film of Ga₃Ba on amorphous ZrO₂, interfacial oxygen 2 nm⁻² by ML-r2SCAN (remark: a learned potential made the glass; this method failed a lab check) -> effective work function 3.65 eV
Cd₂Ti₃C₄(0001) surface in P-3m1, no. 164 by ML-r2SCAN -> surface energy 0.59 J/m²